Estimated by a model fitted to DFT

[ML-predicted HSE06] HfZrO4 (Pc), substitutional Ta on the Hf site as a nearest neighbour of the Zn-on-Hf substitution, an ordered alloy: binding energy (attraction positive) for Ta_Hf(+1) + Zn_Hf(-1) → Ta_Hf–Zn_Hf(0) = 0.38 eV
[ML-estimated HSE06] alpha-quartz SiO2 (P3221), interstitial Li next to interstitial N (remark: shallow levels aren't counted): 0/-2 charge-state transition energy above the VBM = 7.67 eV
[ML-estimated HSE06] zinc-blende GaAs, single Li atom replacing Ga next to the Ga vacancy (remark: shallow levels aren't counted): position of the 0/-1 level above the VBM = 0.29 eV
[surrogate HSE06] bulk 2H-WS2, 1NN complex of Hf substituting for W with Na occupying one W site: binding energy, neutral complex from neutral partners = 1.06 eV
[ML-predicted r2SCAN] bcc Ta, Mg_Ta bound to a nearest-neighbour Ta vacancy: activation energy for migration = 0.78 eV
[ML-estimated HSE06] silicon, complex of one O atom in an interstitial position and the Pd_Si substitutional defect at nearest-neighbour separation (remark: shallow levels aren't counted): transition level above valence band (+1/0) = 0.14 eV
[ML-HSE06] zircon, ZrSiO4, Be on Si's site next to Ti on Zr's site (remark: shallow levels aren't counted): transition level above valence band (-1/-2) = 1.59 eV
[ML-estimated HSE06] zinc-blende GaP (F-43m), V_Ga-Na_i pair: defect-pair binding energy for v_Ga(0) + Na_i(+1) → v_Ga–Na_i(+1) = 0.37 eV
[ML-r2SCAN] InP (F-43m), interstitial C diffusion, zinc-blende, charge -2: rate-limiting migration barrier = 1.21 eV
[ML-estimated HSE] 2H-molybdenum(IV) sulfide (P63/mmc), complex of the vanadium interstitial and the Be interstitial (remark: shallow levels aren't counted): transition level above valence band (+2/+1) = 0.59 eV
[surrogate HSE06] sinoite (Si2N2O), complex of a single K atom replacing Si and I substituting for N at nearest-neighbour separation (remark: shallow levels aren't counted): +1/0 level, VBM-referenced = 2.38 eV
[surrogate HSE06] wurtzite AlN, substitutional Se on the N site next to Fe on the Al sublattice (remark: shallow levels aren't counted): transition level above valence band (+1/0) = 2.52 eV
[estimated HSE06] monoclinic HfO2, Mo-on-Hf substitution immediately neighbouring substitutional F on the O site (remark: shallow levels aren't counted): transition level for +2/+1 relative to the VBM = 2.96 eV
[estimated HSE06] hexagonal La2O3, substitutional As on the O sublattice paired with substitutional Ga on the O sublattice (remark: shallow levels aren't counted): -3/-4 thermodynamic level (from VBM) = 5.02 eV
[ML-estimated r2SCAN] ZrO2, Y in interstitial configuration [+3], monoclinic: kinetic barrier to long-range diffusion = 2.26 eV
[ML-HSE06] Ge-I, N on the Ge site paired with substitutional O on the Ge sublattice: binding energy (positive if they attract) (N_Ge(-1) + O_Ge(0) → N_Ge–O_Ge(-1)) = 1.88 eV
[ML-estimated HSE06] HfSiO4 (I41/amd), Sc at a site normally held by Si paired with N at a site normally held by O at nearest-neighbour distance (remark: shallow levels aren't counted): location of ε(-1/-2) above the valence band edge = 3.64 eV
[ML-predicted HSE06] β-Ga2O3, interstitial O next to one Nb atom in place of a host Ga atom: charge-conserving binding energy for Nb_Ga(+2) + O_i(0) → Nb_Ga–O_i(+2) = 0.36 eV
[surrogate HSE06] 4H-SiC, rhenium on the carbon site next to a silicon atom occupying a carbon site (remark: shallow levels aren't counted): transition level above valence band (+1/0) = 2.52 eV
[ML-HSE06] bulk 2H-WSe2, F on Se's site next to interstitial H: binding energy in the neutral charge state = 0.99 eV
[ML-predicted HSE06] cubic BAs (F-43m), single F atom replacing As directly beside N substituting for As (remark: shallow levels aren't counted): transition level above valence band (0/-1) = 1.39 eV
[ML-estimated HSE06] anatase (TiO2), Ge in place of one Ti atom paired with N in place of one O atom (remark: shallow levels aren't counted): +5/-1 charge-state transition energy above the VBM = 2.18 eV
[ML-estimated HSE06] α-Al2O3, nitrogen interstitial beside a Ga_Al substitution: binding energy (attraction positive) for Ga_Al(0) + N_i(-1) → Ga_Al–N_i(-1) = 0.12 eV
[estimated HSE06] bixbyite In2O3 (Ia-3), As on the O sublattice and one Si atom in place of a host In atom on neighbouring sites: energy released by the reaction As_O(-1) + Si_In(+1) → As_O–Si_In(0) = 1.34 eV